Values estimated by a neural network for possibly hypothetical materials (not first-principles results).

| Compound | Method | Remark | Result |
|---|---|---|---|
| BaTa on amorphous HfO2 | ML-r2SCAN meta-GGA | a learned potential made the glass; this method failed a lab check | effective work function 3.26 eV |
| monolayer α-In2Se3 (tetrahedral In down) on Ir(110) | ML-r2SCAN+rVV10 | - | energy per unit area to separate the interface into unrelaxed slabs 2.73 J/m2 |